Surrogate-model predictions

When a Li_Al substitution next to a Ti atom occupying an Al site in sapphire (Al2O3) is calculated with ML-HSE06, the charge-conserving binding energy for Li_Al(+1) + Ti_Al(+1) → Li_Al–Ti_Al(+2) is -0.01 eV.
When a complex of Ti replacing an Al atom and a vacancy on the Al site in cubic AlAs is calculated with ML-predicted HSE06, the charge-neutral pair binding energy is 0.96 eV.
We ran surrogate HSE06 on a complex of a magnesium atom occupying a hafnium site and an extra, interstitial nickel atom in polar orthorhombic HfO2 (remark: shallow levels aren't counted) and found that its energy of the +2/+1 transition above the valence band top is 1.26 eV.
We ran surrogate HSE06 hybrid DFT on interstitial F next to interstitial vanadium (V, which isn't a vacancy) in α-quartz GeO2 (P3121) and found that its binding energy Eb ((F_{i}-vanadium_{i})^{2+} from F_{i}^{0} + vanadium_{i}^{2+}, positive if bound) is 0.67 eV.
When Cl on the Si site next to O replacing a Si atom in 4H-SiC is calculated with estimated HSE06 (remark: shallow levels aren't counted), the E(+2/+1) − E_VBM is 1.34 eV.
We ran ML-estimated HSE06 on a single Ag atom replacing Si with the Co_i defect as its nearest neighbour in silicon (remark: shallow levels aren't counted) and found that its transition level for 0/-1 relative to the VBM is 0.8 eV.
We ran estimated HSE06 on the As_Si-K_i pair in α-quartz SiO2 (remark: shallow levels aren't counted) and found that its +2/+1 level below the conduction band minimum is 4.88 eV.
When Sn_int in charge state +2 in Sc2O3 (Ia-3) (bixbyite) is calculated with ML-r2SCAN, the migration barrier is 1.67 eV.
We ran estimated HSE06 on Cr atom at an interstitial site, q = +1 in BeO (wurtzite) and found that its migration barrier is 1.32 eV.
We ran estimated HSE06 on Nb on B's site next to interstitial F in cubic BN and found that its complex binding energy, Nb_B(+2) + F_i(-1) → Nb_B–F_i(+1) is 2.68 eV.
We ran ML-predicted HSE06 on La on Hf's site next to Li on Hf's site in Hf0.5Zr0.5O2 in hafnia's polar orthorhombic form, with Hf and Zr in alternate (001) planes and found that its reaction energy gain for La_Hf(-1) + Li_Hf(-3) → La_Hf–Li_Hf(-4) is -0.19 eV.
We ran ML-estimated HSE06 on the C_Si-Li_Si pair in SiGe, ordered as zinc blende (the real alloy is random) and found that its binding energy at E_F = the valence band's top is 0.36 eV.
We ran ML-predicted HSE06 on the Ba_Zr-Ca_Zr complex in monoclinic ZrO2 and found that its pair binding energy for a Fermi level at the conduction band's bottom is -0.45 eV.
When Sn at a site normally held by Sr with substitutional Nb on the Sr site as its nearest neighbour in antiferrodistortive SrTiO3 is calculated with surrogate HSE06 (remark: shallow levels aren't counted), the position of the +4/+2 level above the VBM is 2.51 eV.
We ran ML-estimated HSE06 on substitutional Y on the Sn site paired with Re at a site normally held by Sn at nearest-neighbour distance in alpha-SnO (P4/nmm) and found that its binding energy (positive if they attract) (Fermi level at the conduction band's bottom) is -0.03 eV.
When a Zn_Ga substitution beside Y at a Ga site in beta-Ga2O3 (C2/m) is calculated with ML-predicted HSE06, the binding energy of the pair in charge state -1 is 0.07 eV.